Predictions of a model fitted to DFT for real and hypothetical materials (not calculations)

| Crystal | Theory | Remark | Result |
|---|---|---|---|
| Si0.67Ta0.17Al0.16O1.534N0.314 glass | ML-r²SCAN | a learned potential made the glass | estimated band gap including tail states 2.85 eV |
| amorphous Si47Mg42Al11 oxide | ML-HSE06 | a learned potential made the glass | estimated band gap including tail states 5.38 eV |
| amorphous Ge49S28Se23 | ML-HSE06 | a learned potential made the glass | estimated E_g excluding tail states 1.99 eV |
| Si8Ga9Te83 glass | ML-r²SCAN+D3 | a learned potential made the glass | estimated E_g excluding tail states 0.96 eV |
| Si0.63Al0.25Y0.12O0.965N0.567 glass | ML-HSE06 | a learned potential made the glass | estimated band gap including tail states 4.48 eV |
| amorphous Al62Ta27Sr11 oxide | ML-HSE06 | a learned potential made the glass | estimated band gap including tail states 5.13 eV |
| 58.5Al2O3–37.4SiO2–4.1Sc2O3 glass (mol%) | ML-HSE06 | a learned potential made the glass | estimated band gap including tail states 5.50 eV |
| 45.6SiO2–43.3MgO–7.8La2O3–3.3Ta2O5 glass (mol%) | ML-HSE06 | a learned potential made the glass | estimated band gap including tail states 5.51 eV |
| Si0.96Al0.04O1.053N0.618 glass | ML-r²SCAN | a learned potential made the glass | estimated band gap including tail states 3.72 eV |
| amorphous Sb18Ge16S66 | ML-r²SCAN+D3 | a learned potential made the glass | estimated E_g excluding tail states 2.18 eV |
| As50Sb12Si9Se20Te9 glass | ML-HSE06 | a learned potential made the glass | estimated E_g excluding tail states 1.68 eV |
| Al0.62Si0.38O1.147N0.362 glass | ML-HSE06 | a learned potential made the glass | estimated band gap including tail states 4.42 eV |
| Ge31Si18B5Te46 glass | ML-HSE06 | a learned potential made the glass | estimated E_g excluding tail states 1.43 eV |
| Si0.73Al0.27O1.311N0.37 glass | ML-r²SCAN | a learned potential made the glass | estimated band gap including tail states 3.93 eV |
| amorphous Ge16Se61S23 | ML-HSE06 | a learned potential made the glass | estimated E_g excluding tail states 2.54 eV |
| Ge33Se67 glass | ML-HSE06 | a learned potential made the glass | estimated E_g excluding tail states 2.21 eV |
| Ge18Ga24Te28Se30 glass | ML-HSE06 | a learned potential made the glass | estimated E_g excluding tail states 1.83 eV |
| amorphous As67Sc33 oxide | ML-HSE06 | a learned potential made the glass | estimated band gap including tail states 4.75 eV |
| amorphous Al45Mg37Sb18 oxide | ML-r²SCAN | a learned potential made the glass | estimated band gap including tail states 3.32 eV |
| a-Si₀.₇Mg₀.₃OxNy (N/(N+O) = 0.07) | ML-HSE06 | a learned potential made the glass | estimated band gap including tail states 4.89 eV |
| Al0.53Si0.39La0.08O0.901N0.529 glass | ML-HSE06 | a learned potential made the glass | estimated band gap including tail states 4.21 eV |
| amorphous As57Sc35Ti8 oxide | ML-r²SCAN | a learned potential made the glass | estimated band gap including tail states 3.39 eV |
| Ge18Sb11S71 glass | ML-r²SCAN+D3 | a learned potential made the glass | estimated E_g excluding tail states 2.18 eV |
| 82.5SiO2–11.6MgO–5.8Al2O3 glass (mol%) | ML-r²SCAN | a learned potential made the glass | estimated band gap including tail states 4.73 eV |
| Ge12Si88 glass | ML-HSE06 | a learned potential made the glass | estimated E_g excluding tail states 2.04 eV |
| As31S69 glass | ML-HSE06 | a learned potential made the glass | estimated E_g excluding tail states 2.78 eV |
| Al0.53Si0.47O0.941N0.529 glass | ML-r²SCAN | a learned potential made the glass | estimated band gap including tail states 3.41 eV |
| Ge31Si13Te37S19 glass | ML-r²SCAN+D3 | a learned potential made the glass | estimated E_g excluding tail states 1.29 eV |
| Ga26Te28Se46 glass | ML-r²SCAN+D3 | a learned potential made the glass | estimated E_g excluding tail states 1.25 eV |
| As48Ge11Se41 glass | ML-HSE06 | a learned potential made the glass | estimated E_g excluding tail states 1.98 eV |
| As34Sb7Si6Se23S30 glass | ML-HSE06 | a learned potential made the glass | estimated E_g excluding tail states 2.37 eV |
| amorphous As24Ge4Se65S7 | ML-r²SCAN+D3 | a learned potential made the glass | estimated E_g excluding tail states 1.70 eV |